- glassy cobalt-silicon (63 at.% Co and 37 at.% Si): ML-DFT (r2SCAN) (remark: a learned potential made the glass) mean coordination 12.0
- La-Ti-Zn compound La₁₄TiZn (space group P-6m2, hexagonal): ML-DFT (r2SCAN) interband ε2 (0.5 eV) 137